# Estimates from a network trained on simulations for possibly hypothetical materials

- Rb3La(AsO4)2 (space group Pca21): ML-r²SCAN+U predicted smallest direct gap 4.8 eV
- GeMn2Zr3(PO4)6 (space group P1): ML-r²SCAN+U predicted smallest direct gap 3.3 eV
- SiC4O4H10 (space group C2/c): ML-r2SCAN meta-GGA predicted smallest direct gap 6.1 eV
- NaTiF4 (space group Pbcn): ML-HSE06 hybrid DFT predicted smallest direct gap 3.7 eV
- K2YSb4O12F (space group R-3): ML-HSE06 hybrid DFT predicted smallest direct gap 4.3 eV
- MgPbP2 (space group I-42d): ML-r²SCAN+rVV10 predicted smallest direct gap 0.9 eV
- C14H26N4O8S (space group P1): ML-HSE06 hybrid DFT predicted smallest direct gap 5.9 eV
- KCeAgSe3 (space group Pnnm): ML-HSE06 hybrid DFT predicted smallest direct gap 1.5 eV
- AgZn2GaSe4 (space group Cm): ML-HSE06 hybrid DFT predicted smallest direct gap 0.9 eV
- CaYBF6 (space group P-31c): ML-r²SCAN+rVV10 predicted smallest direct gap 4.2 eV
- LaSi9H10Cl3O9 (space group P-1): ML-r²SCAN+rVV10 predicted smallest direct gap 3.9 eV
- K2Ba3Cu2Ga2Se10 (space group C2/m): ML-r²SCAN+rVV10 predicted smallest direct gap 0.6 eV
- Rb2Gd2MgSi4O12F2 (space group P21/c): ML-HSE06 hybrid DFT predicted smallest direct gap 6.8 eV
- Cu3Mn3O8 (space group P43212): ML-HSE06 hybrid DFT predicted smallest direct gap 1.0 eV
- SrZrBi2As2O11 (space group P2/c): ML-HSE06 hybrid DFT predicted smallest direct gap 4.4 eV
- La2NdP2HRh2O13 (space group C2/c): ML-HSE06 hybrid DFT (remark: 4f levels left out) predicted smallest direct gap 3.0 eV
- BaLu2GeN4 (space group Cmcm): ML-HSE06 hybrid DFT predicted smallest direct gap 2.1 eV
- La2SnTiO6 (space group P21/c): ML-HSE06 hybrid DFT predicted smallest direct gap 2.5 eV
- Y3SeBr4Cl3 (space group P3m1): ML-HSE06 hybrid DFT predicted smallest direct gap 4.3 eV
- CdMgO2 (space group Fd-3m): ML-r2SCAN meta-GGA predicted smallest direct gap 2.1 eV
- MgSc4Al4Cd3S16 (space group P-42c): ML-r2SCAN meta-GGA predicted smallest direct gap 2.2 eV
- Rb2Be2S3 (space group C2/c): ML-r²SCAN+rVV10 predicted smallest direct gap 3.8 eV
- RbCdCrCl6 (space group P312): ML-HSE06 hybrid DFT predicted smallest direct gap 4.3 eV
- CsAuMoO4 (space group I-4): ML-r²SCAN+U predicted smallest direct gap 3.1 eV